ML estimates for possibly hypothetical materials (not simulated directly)

1. K2TeBr6 (P4/mnc): ML-r²SCAN+rVV10 hole effective mass 1.8 mₑ
2. Gd3In5O12 (P31m): ML-r2SCAN meta-GGA hole effective mass 5 mₑ
3. Cs13Li3Cl2F16 (I4): ML-r2SCAN meta-GGA hole effective mass 11 mₑ
4. Dy5AsSe8 (I-4): ML-r²SCAN+rVV10 hole effective mass 1.1 mₑ
5. BaSr2RhO6 (P-1): ML-r²SCAN, without spin-orbit coupling, averaged at 300 K, over all directions average hole effective mass 6 mₑ
6. MgZn5Ag2As2S10 (Cc): ML-r2SCAN meta-GGA hole effective mass 1.7 mₑ
7. CaYGaGeO6 (Pc): ML-r²SCAN, without spin-orbit coupling, averaged at 300 K, over all directions average hole effective mass 4 mₑ
8. SrSiAsSb (I212121): ML-r2SCAN meta-GGA hole effective mass 0.4 mₑ
9. YLuMo2N6 (P63mc): ML-r2SCAN meta-GGA hole effective mass 1.4 mₑ
10. Cs3K2Rb15Zn4Cu6P10 (Pm): ML-r²SCAN+rVV10 hole effective mass 2.9 mₑ
11. GdCaSbO (P4/nmm): ML-r2SCAN meta-GGA hole effective mass 0.30 mₑ
12. YAtCl2 (C2/m): ML-r²SCAN+rVV10 hole effective mass 1.5 mₑ
13. AsP3S2O16 (Cc): ML-r2SCAN meta-GGA hole effective mass 13 mₑ
14. C9H16Br2O3 (P-1): ML-r²SCAN+rVV10 hole effective mass 10 mₑ
15. Tl3ZnRuBr4Cl5 (C2/m): ML-r²SCAN+rVV10 hole effective mass 3 mₑ
16. K2MnF8 (Pnma): ML-r²SCAN+rVV10 hole effective mass 11 mₑ
17. Cs7KScTi7Tl7Se23 (C2/m): ML-r²SCAN+rVV10 hole effective mass 2.3 mₑ
18. Cs5Al5As6S9 (P-1): ML-r²SCAN+rVV10 hole effective mass 2.7 mₑ
19. Mn2HfSe4 (P-3m1): ML-r²SCAN+rVV10 hole effective mass 0.7 mₑ
20. BaGeV2O8 (Cm): ML-r2SCAN meta-GGA hole effective mass 3.2 mₑ
21. Fr2CsTlCl6 (Fm-3m): ML-r²SCAN+rVV10 hole effective mass 2.9 mₑ
22. La6Zr2TiNi3O18 (P-1): ML-r2SCAN meta-GGA hole effective mass 3.0 mₑ
23. Sc2S3 (I41/amd): ML-r²SCAN, averaged at 300 K, over all directions average hole effective mass 0.9 mₑ
24. BeAl2SiN4 (Pna21): ML-r²SCAN, without spin-orbit coupling, averaged at 300 K, over all directions average hole effective mass 1.7 mₑ
25. Fr2Cs2PoTe (R3): ML-r²SCAN+rVV10 hole effective mass 4 mₑ
26. BiSc2O5 (Cc): ML-r²SCAN+rVV10 hole effective mass 6 mₑ
27. C16F19NO (P-1): ML-r²SCAN+rVV10 hole effective mass 12 mₑ
28. YNbPt2Sn2 (Pmn21): ML-r2SCAN meta-GGA hole effective mass 0.8 mₑ
29. Tl4PbTeBr8 (I-4): ML-r²SCAN+rVV10 hole effective mass 2.0 mₑ
30. Mg2InSbO6 (R3): ML-r²SCAN+rVV10 hole effective mass 4 mₑ
31. LiGe2(AsO4)3 (R-3c): ML-r²SCAN+rVV10, averaged at 300 K average hole effective mass 2.5 mₑ
32. VSi3Bi2O12 (Pbca): ML-r²SCAN+U hole effective mass 6 mₑ